Machine-learning estimates, not calculations

Task: estimate the ML-estimated r2SCAN+rVV10 result for the Fm-3m HfN(100)/P63/mmc Tc(0001) interface.
Answer: work of separation 3.63 J/m²

Q: What does ML-estimated r2SCAN+rVV10 give for the R-3m Ti5Al2C3(0001)/I4/m Hf5Te4(100) interface?
A: The work of separation is 1.81 J/m².

Q: What does ML-estimated r2SCAN+rVV10 give for Cmc21 WP2(010) on P-3m1 MgCl2(0001) (remark: this method failed a lab check: work of separation)?
A: The work of separation is 0.17 J/m².

Q: What does ML-estimated r2SCAN+rVV10 give for the Fd-3m ZrW2(111)/Pm-3m TmTl(111) interface?
A: The work of separation is 3.8 J/m².

Q: What does ML-estimated r2SCAN+rVV10 give for I4/mmm Gd2BiO2(101) on Pna21 CdP2(100) (remark: this method failed a lab check: work of separation)?
A: The work of separation is 0.75 J/m².

Q: What does ML-estimated r2SCAN+rVV10 give for the P4/nmm AgLaOS(102)/Cmcm AgCuS(010) interface?
A: The work of separation is 0.56 J/m².

Q: What does ML-estimated r2SCAN+rVV10 give for the Pca21 HfO2(210)/Pna21 CdP2(100) interface?
A: The work of separation is 1.18 J/m².

Q: What does ML-estimated r2SCAN+rVV10 give for the Pm-3m CoAl(110)/Pnma NiSi(001) interface?
A: The work of separation is 3.57 J/m².

Q: What does ML-estimated r2SCAN+rVV10 give for the Pnma HfSi(001)/P42/mnm TiO2(110) interface (remark: this method failed a lab check: work of separation)?
A: The work of separation is 1.5 J/m².

Task: estimate the ML-estimated r2SCAN+rVV10 result for the P6/mmm NdGa2(10-11)/P4/nmm TaMoN(001) interface.
Answer: work of separation 1.67 J/m²

Task: estimate the ML-estimated r2SCAN+rVV10 result for Fm-3m Be2C(111) on Fm-3m ZrO2(111).
Answer: work of separation 0.94 J/m²

Q: What does ML-estimated r2SCAN+rVV10 give for a Bi(0001) coating on polar orthorhombic hafnia-type ZrO2(110) (remark: this method failed a lab check: a work of adhesion's change between two substrates)?
A: The work of separation is 0.48 J/m².

Task: estimate the ML-estimated r2SCAN+rVV10 result for the Pm-3m Cu3Au(100)/I4/mmm TiAl3(112) interface.
Answer: work of separation 3.67 J/m²

Task: estimate the ML-estimated r2SCAN+rVV10 result for Pna21 ZnCl2(010) on P3121 BaZnO2(01-12).
Answer: work of separation 1.23 J/m²

Task: estimate the ML-estimated r2SCAN+rVV10 result for the Fm-3m Ag(111)/P6/mmm TaB2(0001) interface.
Answer: work of separation 3.11 J/m²

Task: estimate the ML-estimated r2SCAN+rVV10 result for the C2/m TaAs2(20-1)/R-3m Ba3P2O8(01-15) interface (remark: this method failed a lab check: work of separation).
Answer: work of separation 0.65 J/m²